Provenance: each value below was estimated by a machine-learned model emulating the named method, and none was calculated or measured. Some random noise has been added.

In ML-estimated DFT-HSE06, the pair binding energy (neutral defects, positive means attraction) associated with an Al dopant on a Ge site next to an Y dopant on a Si site in zinc-blende SiGe (an ordered alloy) is 0.8 eV.
Checked the ML-estimated DFT-HSE06 pair binding energy (neutral charge states, negative if unbound) for Be substituting for Mo and Ba occupying one Mo site side by side in MoS2 monolayer and got 2.08 eV.
Next is Al at a substitutional site adjacent to a vanadium interstitial defect in Si-I, where ML-estimated DFT-HSE06 puts the binding energy for neutral pair from neutral constituents (positive if bound) at 1.7 eV.
System: Na substituting for Ga neighboring Ta substituting for In (Na_{Ga}–Ta_{In}) in IGZO (InGaZnO4) (P2/m, ordered alloy); functional: ML-estimated DFT-HSE06; complex binding energy (neutral pair from neutral constituents, positive if bound): 4.0 eV.
We report the ML-estimated DFT-HSE06 binding energy (positive means attraction) for neutral pair from neutral constituents for a vacancy of O next to P on Sr's site in tetragonal SrTiO3 (I4/mcm) as about 0.2 eV.
